Surrogate-model predictions

{"compound": "Fd-3m LaRu2(100) on Pnma Ir2Si(001)", "method": "surrogate r2SCAN+rVV10", "interfacial work of separation [J m⁻²]": 3.76}
{"compound": "Fm-3m Th(111) on Pm-3m RuAl(100)", "method": "surrogate r2SCAN+rVV10", "interfacial work of separation [J m⁻²]": 5.44}
{"compound": "Pm-3m VTc(110) grown on R-3m AgScO₂(01-12)", "method": "surrogate r2SCAN+rVV10", "remark": "this method failed a lab check: work of separation", "interfacial work of separation [J m⁻²]": 2.41}
{"compound": "P4/nmm CuMnAs(100) grown on P6₃/mmc Hf(10-11)", "method": "surrogate r2SCAN+rVV10", "interfacial work of separation [J m⁻²]": 3.35}
{"compound": "Fm-3m Cu(111) on P-6m2 ZrTe(10-10)", "method": "surrogate r2SCAN+rVV10", "interfacial work of separation [J m⁻²]": 1.21}
{"compound": "Fm-3m ErAs(100) grown on P4/nmm ZrS(001)", "method": "surrogate r2SCAN+rVV10", "interfacial work of separation [J m⁻²]": 0.76}
{"compound": "P4₂/n Ag₄SiO₄(101) grown on Fm-3m Li₂Se(111)", "method": "surrogate r2SCAN+rVV10", "interfacial work of separation [J m⁻²]": 1.36}
{"compound": "P63/mmc Nd(0001) on F-43m SiC(100)", "method": "surrogate r2SCAN+rVV10", "remark": "this method failed a lab check: work of separation", "interfacial work of separation [J m⁻²]": 4.17}
{"compound": "I23 Bi₁₂SiO₂₀(110) grown on Pca2₁ ZrO₂(110)", "method": "surrogate r2SCAN+rVV10", "interfacial work of separation [J m⁻²]": 1.72}
{"compound": "P6₃/mmc Pr(0001) grown on P2₁/c Pd₇Se₂(001)", "method": "surrogate r2SCAN+rVV10", "interfacial work of separation [J m⁻²]": 3.41}
{"compound": "Au(111) on Nb-ended Nb2AlC(0001) (211 MAX structure)", "method": "surrogate r2SCAN+rVV10", "remark": "this method has passed no lab check, and failed one on pairs that react", "interfacial work of separation [J m⁻²]": 4.16}
{"compound": "P6/mmm ZrB₂(10-11) grown on I-42d AgAlSe₂(101)", "method": "surrogate r2SCAN+rVV10", "remark": "this method failed a lab check: work of separation", "interfacial work of separation [J m⁻²]": 1.46}
{"compound": "Im-3m Na(110) on I222 Ag2BaSnS4(010)", "method": "surrogate r2SCAN+rVV10", "remark": "this method failed a lab check: work of separation", "interfacial work of separation [J m⁻²]": 1.09}
{"compound": "Cmc2₁ Si₂N₂O(100) grown on R-3c IrF₃(01-12)", "method": "surrogate r2SCAN+rVV10", "interfacial work of separation [J m⁻²]": 3.53}
{"compound": "Fm-3m Al(111) grown on I4/mmm Ca₄P₂O(001)", "method": "surrogate r2SCAN+rVV10", "remark": "this method failed a lab check: work of separation", "interfacial work of separation [J m⁻²]": 1.09}
{"compound": "R-3m HgIn(01-12) grown on Fm-3m HoTe(100)", "method": "surrogate r2SCAN+rVV10", "interfacial work of separation [J m⁻²]": 1.15}
{"compound": "Ta₂Si(112) covered by La(111)", "method": "surrogate r2SCAN+rVV10", "remark": "this method has passed no lab check, and failed one on pairs that react", "interfacial work of separation [J m⁻²]": 2.92}
{"compound": "P6₃/mmc Ta₄AlC₃(0001) grown on Pm-3m TbHg(100)", "method": "surrogate r2SCAN+rVV10", "interfacial work of separation [J m⁻²]": 3.35}
{"compound": "R-3m Ca₂AsI(0001) grown on R-3m B(10-11)", "method": "surrogate r2SCAN+rVV10", "interfacial work of separation [J m⁻²]": 0.54}
{"compound": "Pnma Sb2Se3(100) on I-42m Ag2ZnSnS4(001)", "method": "surrogate r2SCAN+rVV10", "interfacial work of separation [J m⁻²]": 0.34}
{"compound": "Fm-3m HoTe(100) grown on F-43m CdSe(100)", "method": "surrogate r2SCAN+rVV10", "remark": "this method failed a lab check: work of separation", "interfacial work of separation [J m⁻²]": 1.08}
{"compound": "Pm-3m YbPd(111) on P4/mbm Ta3B2(100)", "method": "surrogate r2SCAN+rVV10", "interfacial work of separation [J m⁻²]": 3.42}
{"compound": "R-3c Ni₃C(01-12) grown on P3₁21 GaPO₄(10-12)", "method": "surrogate r2SCAN+rVV10", "remark": "this method failed a lab check: work of separation", "interfacial work of separation [J m⁻²]": 1.81}
{"compound": "P2/c InTaO₄(110) grown on Pbcn Rh₂O₃(001)", "method": "surrogate r2SCAN+rVV10", "interfacial work of separation [J m⁻²]": 1.57}
{"compound": "P6₃mc CuI(10-10) grown on Fd-3m ZnAl₂S₄(111)", "method": "surrogate r2SCAN+rVV10", "interfacial work of separation [J m⁻²]": 0.74}
{"compound": "Im-3m W(111) grown on Pm-3m Pd₃Sn(110)", "method": "surrogate r2SCAN+rVV10", "interfacial work of separation [J m⁻²]": 4.65}
{"compound": "Pm-3m TbMg(100) grown on Fd-3m Fe₃O₄(100)", "method": "surrogate r2SCAN+rVV10", "interfacial work of separation [J m⁻²]": 3.72}
{"compound": "Fm-3m Cu(100) on I4/mmm Th2N2Te(103)", "method": "surrogate r2SCAN+rVV10", "remark": "this method failed a lab check: work of separation", "interfacial work of separation [J m⁻²]": 1.62}
{"compound": "P4/mbm V₃B₂(100) grown on Cmcm InVO₄(011)", "method": "surrogate r2SCAN+rVV10", "remark": "this method failed a lab check: work of separation", "interfacial work of separation [J m⁻²]": 3.05}
{"compound": "P-3m1 SrZn₂P₂(0001) grown on Fm-3m LiI(111)", "method": "surrogate r2SCAN+rVV10", "interfacial work of separation [J m⁻²]": 0.7}
{"compound": "Cr(110) on RuO2(110) (rutile structure)", "method": "surrogate r2SCAN+rVV10", "remark": "this method has passed no lab check, and failed one on pairs that react", "interfacial work of separation [J m⁻²]": 4.23}
{"compound": "NaTaO₃(001) covered by Pb(001)", "method": "surrogate r2SCAN+rVV10", "remark": "this method failed a lab check: a work of adhesion's change between two substrates", "interfacial work of separation [J m⁻²]": 0.37}